Estimates for ideal, clean interfaces

According to surrogate r2SCAN+rVV10, V<sub>2</sub>C(111) (Pbcn) on a HfC(100) (Fm-3m) substrate has a W<sub>sep</sub> of 3.61 J m⁻².